Wherever a method is named below, the value is a machine-learned estimate of what it would give, not a calculation or measurement. Some random noise has been added.

For reference, the ML-HSE06 complex binding energy (isolated defects minus complex) for neutral pair from neutral constituents for substitutional Br next to the Na interstitial in silicon-I is 1.3 eV.
Result for the vacancy-centred BV cluster in diamond-cubic Ge after capturing interstitial Cr, ML-HSE06 level, interstitial trapping energy (energy before capture minus energy after, neutral charge states throughout): 4.21 eV.
For Co on Si's site next to Sc on Si's site in diamond cubic Si (Fd-3m), the Eb (neutral defects, positive = bound) at the ML-HSE06 level of theory is 1.75 eV.
For a system consisting of the vacancy-centred PSbV cluster in diamond-cubic germanium, the ML-HSE06 total binding energy (energy released on assembling the neutral cluster from isolated neutral defects) is about 3.05 eV.
The ML-HSE06 value of the binding energy for neutral pair from neutral constituents (> 0 is attractive) for the (F_Ge + Naᵢ) complex in zinc-blende Si₀.₅Ge₀.₅ (ordered alloy phase) is 2.01 eV.
Within ML-HSE06, the binding energy of the complex (neutral defects, positive = bound) for La$_{Si}$–Ru$_{i}$ in diamond cubic Si comes to about 2.3 eV.
If you need the association energy for neutral pair from neutral constituents (> 0 is attractive) for the Fe–Ru complex (Fe_{Si}–Ru_{Si}) in Si, ML-HSE06 gives 1.38 eV.
This section concerns the defect in Ge made by adding an extra H atom between lattice sites to a complex of one vacancy and one Sb on adjoining lattice sites, whose interstitial trapping energy (energy before capture minus energy after, neutral charge states throughout) in ML-HSE06 is 2.0 eV.
The ML-HSE06 value of the Eb (neutral defects, isolated defects minus complex) for the complex formed by a substitutional Sr impurity at the Ge site and W in an interstitial position in zinc blende SiGe (modeled as an ordered alloy) is 2.19 eV.
The table lists the ML-HSE06 pairing energy for neutral defects (isolated defects minus complex) for a defect pair of an interstitial Ta atom and Y on a lattice site (Taᵢ–Y_Si) in elemental silicon as 2.32 eV.
With exchange and correlation described by ML-HSE06, the interstitial-to-cluster binding energy for one Ru atom in an interstitial position added to the SbV complex in diamond cubic elemental silicon (Fd-3m) (remark: all defects neutral) is 3.6 eV.
The value we adopt for the ML-HSE06 pair binding energy for neutral pair from neutral constituents (> 0 is attractive) of a substitutional Na impurity at the Ge site neighboring a substitutional Na impurity at the Si site (Na_Ge–Na_Si) in zinc-blende Si0.5Ge0.5 (F-43m, alloy in an ordered configuration) is 2.6 eV.
With ML-HSE06, the capture energy (drop in energy on adding one neutral interstitial to the neutral cluster) for a single Ni interstitial held at the dopant-decorated vacancy BeV in diamond-cubic Ge (Fd-3m) is about 2.75 eV.
The binding energy (positive if they attract) (between neutral defects) obtained with ML-HSE06 for a pair made of Si-site Br and Si-site Sb in zinc-blende Si0.5Ge0.5 (ordered alloy) is 1.3 eV.
With the ML-HSE06 functional, the binding energy (positive if they attract) (between neutral defects) for the Ba_Ge–Ga_Si center in zinc-blende Si0.5Ge0.5 (an ordered alloy) works out to 0.82 eV.
[ML-HSE06] The association energy (positive if bound) for neutral defects for a platinum–hafnium defect pair (Ptᵢ–Hf_Ge) in germanium (Ge) is 2.61 eV.
Turning to a single Ru interstitial trapped by the dopant-decorated vacancy Mg3V in Si, the ML-HSE06 trapping energy (energy released when the neutral cluster binds one more neutral interstitial) amounts to about 2.36 eV.
